{"formula": "AlFeTb3S7", "sg": "P63", "case": "Be replacing Fe", "xc": "ML-HSE", "remark": "further charges may be stable; 4f levels left out", "transition level ε(0/−1) measured from the VBM [eV]": 1.49}
{"formula": "CdSiSbP", "sg": "I212121", "case": "missing Sb atom", "xc": "ML-DD-RSH-CAM", "remark": "further charges may be stable", "transition level ε(0/−1) measured from the VBM [eV]": 0.37}
{"formula": "K2Pb(SeO4)2", "sg": "R-3m", "case": "interstitial H", "xc": "ML-DD-RSH-CAM", "remark": "further charges may be stable", "transition level ε(0/−1) measured from the VBM [eV]": 4.53}
{"formula": "CuCdRb2Br4Cl2", "sg": "C2/c", "case": "Li replacing Cd", "xc": "ML-DD-RSH-CAM", "remark": "further charges may be stable", "transition level ε(0/−1) measured from the VBM [eV]": 1.35}
{"formula": "beta-antimony sesquioxide", "case": "Mg replacing Sb", "xc": "ML-r2SCAN with HSE06 band edges", "remark": "further charges may be stable", "transition level ε(0/−1) measured from the VBM [eV]": 0.47}
{"formula": "gammaII-dilithium manganese silicate", "case": "missing O atom", "xc": "ML-HSE", "remark": "further charges may be stable", "transition level ε(0/−1) measured from the VBM [eV]": 5.04}
{"formula": "Ga4SiO8", "sg": "C2/m", "case": "Co replacing Ga", "xc": "ML-HSE", "remark": "further charges may be stable", "transition level ε(0/−1) measured from the VBM [eV]": 2.38}
{"formula": "β-zirconium nitride bromide", "case": "Nb replacing Zr", "xc": "ML-DD-RSH-CAM", "remark": "further charges may be stable", "transition level ε(0/−1) measured from the VBM [eV]": 2.75}
{"formula": "shandite SnInCo3S2", "case": "N replacing S", "xc": "ML-r2SCAN with HSE06 band edges", "remark": "further charges may be stable", "transition level ε(0/−1) measured from the VBM [eV]": 0.25}
{"formula": "Bi14O16(SeO4)5", "sg": "C2", "case": "N on O's site", "xc": "ML-r2SCAN with HSE06 band edges", "remark": "further charges may be stable", "transition level ε(0/−1) measured from the VBM [eV]": 1.21}
{"formula": "Mg2Co3AlS8", "sg": "R-3m", "case": "Co on Mg's site", "xc": "ML-r2SCAN+rVV10 with HSE06 band edges", "remark": "further charges may be stable", "transition level ε(0/−1) measured from the VBM [eV]": 1.99}
{"formula": "YCuOS", "sg": "P4/nmm", "case": "S vacancy", "xc": "ML-r2SCAN with HSE06 band edges", "remark": "further charges may be stable", "transition level ε(0/−1) measured from the VBM [eV]": 2.49}
{"formula": "BaHfV2O8", "sg": "P-3m1", "case": "interstitial Ba", "xc": "ML-HSE", "remark": "further charges may be stable", "transition level ε(0/−1) measured from the VBM [eV]": 4.33}
{"formula": "Ag2GeTe2Se", "sg": "Cmc21", "case": "Ag vacancy", "xc": "ML-HSE", "remark": "further charges may be stable", "transition level ε(0/−1) measured from the VBM [eV]": 0.06}
{"formula": "C17H17BrO3", "sg": "P-1", "case": "Se replacing Br", "xc": "ML-r2SCAN with HSE06 band edges", "remark": "further charges may be stable", "transition level ε(0/−1) measured from the VBM [eV]": 2.56}
{"formula": "Ca6SeS5", "sg": "C2/m", "case": "Fe replacing Ca", "xc": "ML-r2SCAN+rVV10 with HSE06 band edges", "remark": "further charges may be stable", "transition level ε(0/−1) measured from the VBM [eV]": 2.93}
{"formula": "Ti15RhPb8O39F", "sg": "Cm", "case": "antisite Ti on the F sublattice", "xc": "ML-r2SCAN with HSE06 band edges", "remark": "further charges may be stable", "transition level ε(0/−1) measured from the VBM [eV]": 2.34}
{"formula": "CaCu2GeS4", "sg": "Pn-3", "case": "Cu on Ge's site", "xc": "ML-HSE", "remark": "further charges may be stable", "transition level ε(0/−1) measured from the VBM [eV]": 0.55}
{"formula": "InAlSb2", "sg": "I-42d", "case": "Fe on In's site", "xc": "ML-HSE", "remark": "further charges may be stable", "transition level ε(0/−1) measured from the VBM [eV]": 0.24}
{"formula": "IrRhTi2As2", "sg": "Pm", "case": "Ge replacing As", "xc": "ML-HSE", "remark": "further charges may be stable", "transition level ε(0/−1) measured from the VBM [eV]": 0.01}
{"formula": "BeZn3Te4", "sg": "I-42m", "case": "Cu replacing Zn", "xc": "ML-r2SCAN+rVV10 with HSE06 band edges", "remark": "further charges may be stable", "transition level ε(0/−1) measured from the VBM [eV]": 0.32}
{"formula": "AlZnON", "sg": "Pmc21", "case": "Li replacing Zn", "xc": "ML-HSE", "remark": "further charges may be stable", "transition level ε(0/−1) measured from the VBM [eV]": 1.04}
{"formula": "copper zinc tin sulphide (Cu2ZnSnS4)", "sg": "I-4", "case": "Al replacing Sn", "xc": "ML-HSE", "remark": "further charges may be stable", "transition level ε(0/−1) measured from the VBM [eV]": 0.06}
{"formula": "monoclinic dibarium magnesium disilicate", "case": "Al replacing Si", "xc": "ML-HSE", "remark": "further charges may be stable", "transition level ε(0/−1) measured from the VBM [eV]": 1.29}